Approximate values: calculated results with some random noise added.

Going by approximate r2SCAN, the segregation energy (from the interior of Ge) for the Ge/Si(110) heterojunction with Mg on an interfacial Ge or Si site (1.59·10¹⁴ at./cm²) should be 0.09 eV.
For the segregation energy (from the interior of In0.5Ga0.5P) of scandium sitting on gallium or indium sites where the In0.5Ga0.5P layer meets the underlying GaAs(001) (1.56·10¹⁴ at./cm²), approximate HSE06 yields 0.16 eV.
The approximate r2SCAN segregation energy (from the interior of Si) for F_i at the Si0.5Ge0.5/Si(111) heterointerface (0.65·10¹⁴ at./cm²) (remark: the alloy is an ordered stand-in) is about -0.05 eV.
Using approximate r2SCAN, we find that the segregation energy (from the interior of Ge) for Mg in place of Ge at the interface of GaAs on Ge(110) (1.46×10¹⁴ per cm²) is about -0.35 eV.
The entry for Tl_Ge or Tl_Si at the Ge/Si0.25Ge0.75(001) heterointerface (0.79·10¹⁴ at./cm²) (remark: the alloy is an ordered stand-in) records the approximate r2SCAN segregation energy (from the interior of Ge) as about 0.08 eV.
The approximate HSE06 functional places the segregation energy (from the interior of Ge) for Pb in place of Ge or Si at the interface of Ge on Si(001) (1.69×10¹⁴ per cm²) at 0.0 eV.
System: N in place of Ge at the interface of GaAs on Ge(001) (0.78×10¹⁴ per cm²); functional: approximate r2SCAN; segregation energy (from the interior of Ge): about -0.5 eV.
Estimated segregation energy (from the interior of Si) for the Ge/Si(001) heterojunction with Al on an interfacial Ge or Si site (1.69·10¹⁴ at./cm²) (approximate HSE06): about -0.68 eV.
Property: segregation energy (from the interior of Si); system: the Ge/Si(001) heterojunction with Pb on an interfacial Ge or Si site (0.84·10¹⁴ at./cm²); approximate r2SCAN value: about -0.13 eV.
Approximate r2SCAN puts the segregation energy (from the interior of In0.25Ga0.75As) for aluminum sitting on gallium or indium sites where the In0.25Ga0.75As layer meets the underlying GaAs(001) (1.56·10¹⁴ at./cm²) at 0.0 eV.
With approximate HSE06, the segregation energy (from the interior of Ge) for Li as an interstitial at the interface of Ge on Si0.25Ge0.75(001) (1.59×10¹⁴ per cm²) (remark: the alloy is an ordered stand-in) is about -0.1 eV.
The approximate HSE06 prediction for the segregation energy (from the interior of Si) of Cu_i at the Si0.75Ge0.25/Si(110) heterointerface (1.19·10¹⁴ at./cm²) (remark: the alloy is an ordered stand-in) is about -0.10 eV.
For the segregation energy (from the interior of In0.5Ga0.5As) of Cu as an interstitial at the interface of In0.5Ga0.5As on InP(001) (0.72×10¹⁴ per cm²), approximate r2SCAN yields 0.06 eV.
Applied to B replacing Al, Ga or In at the interface of In0.5Al0.5P grown on (001) In0.5Ga0.5P (1.55·10¹⁴ at./cm²), approximate r2SCAN gives the segregation energy (from the interior of In0.5Al0.5P) as -0.2 eV.
System: Te_Ge or Te_Si at the Ge/Si0.25Ge0.75(001) heterointerface (0.79·10¹⁴ at./cm²) (remark: the alloy is an ordered stand-in); functional: approximate r2SCAN; segregation energy (from the interior of Si0.25Ge0.75): about 0.05 eV.
If approximate r2SCAN is used for Cl as an interstitial at the interface of Ge on Si0.25Ge0.75(001) (0.79×10¹⁴ per cm²) (remark: another sort of site lies lower; the alloy is an ordered stand-in), the resulting segregation energy (from the interior of Si0.25Ge0.75) is 0.1 eV.
Approximate r2SCAN predicts the segregation energy (from the interior of In0.25Ga0.75N) for Zn in place of Ga or In at the interface of In0.25Ga0.75N on GaN(0001) (2.85×10¹⁴ per cm²) to be about 0.07 eV.
What does approximate r2SCAN give for the segregation energy (from the interior of Si0.75Ge0.25) of Li as an interstitial at the interface of Si0.75Ge0.25 on Si(001) (0.84×10¹⁴ per cm²) (remark: the alloy is an ordered stand-in)? 0.0 eV.
